Properties predicted by machine learning (not simulated directly):

ML-r²SCAN and r²SCAN+rVV10 predicts that MgCu₂SiSe₃S (space group Cm, No. 8) has a static k value of 8.9.

ML-r²SCAN predicts that Cs₂S₂O₈ (space group P2₁/c, No. 14) has a static k value of 5.42.

ML-r²SCAN+U and HSE06 predicts that Na₂FeF₅ (sodium iron fluoride) (space group P4̄2m, No. 111) has a static k value of 6.7.

ML-r²SCANh gives TaBaO₂N (space group Cc, No. 9) a static k value of 48.9.

ML-r²SCAN and r²SCAN+rVV10 predicts that Ba3Te2S (space group Immm) has a static k value of 12.5.

ML-r²SCAN predicts that Cs₂Dy₆SnO₁₂ (cesium dysprosium tin oxide) (space group Fdd2, No. 43) has a static k value of 13.0.

ML-r²SCAN+U and HSE06 gives Fr2UCl6 (space group P-3m1) a static k value of 6.8.

ML-r²SCAN gives Ba2Zn3P2O2 (space group I4/mmm) a static k value of 22.6.

ML-r²SCAN and r²SCAN+rVV10 predicts that La10Te19 (space group P42/n) has a static k value of 22.3.

ML-r²SCAN and r²SCAN+rVV10 predicts that SbAs₄RhSe₁₀ (space group C2/m, No. 12) has a static k value of 52.9.

ML-r²SCAN predicts that Mn2(SeO4)(TeO3) (space group P21) has a static k value of 9.7.

ML-r²SCAN predicts that SrAgF₅ (strontium silver fluoride) (space group P1̄, No. 2) has a static k value of 7.0.

ML-HSEsol predicts that Mg3CdS4 (space group P-43m) has a static k value of 6.7.

ML-r²SCAN gives FrNO2 (space group Imm2) a static k value of 5.83.

ML-r²SCAN+U and HSE06 gives LaMn2CrPo2O12 (space group C2/c) a static k value of 18.8.

ML-r²SCAN predicts that defect stannite Ga₂ZnS₄ has a static k value of 8.7.

ML-r²SCAN+U and HSE06 gives Zn₂PO₄ (space group Imma, No. 74) a static k value of 12.0.

ML-r²SCANh predicts that Sb2Te2O5(TeO3)2 (space group P21/c) has a static k value of 20.4.

ML-r²SCAN predicts that Mg4In2O6(O2) (space group P-1) has a static k value of 9.5.

ML-r²SCAN and r²SCAN+rVV10 gives Cs₂KTaS₄ (cesium potassium tantalum sulfide) (space group Fddd, No. 70) a static k value of 6.52.

ML-r²SCAN+U and HSE06 predicts that Sr₂Ti₃O₈ (strontium titanium oxide) (space group P1̄, No. 2) has a static k value of 30.9.

ML-r²SCAN predicts that Na₂S (sodium sulfide) (space group Fm3̄m, No. 225) has a static k value of 5.97.

ML-r²SCAN predicts that BaTiGe3O9 (space group P-6c2) has a static k value of 12.5.

ML-PBEsol+U predicts that GdAg₂FeO₄ (gadolinium silver iron oxide) (space group P3̄m1, No. 164) has a static k value of 15.0.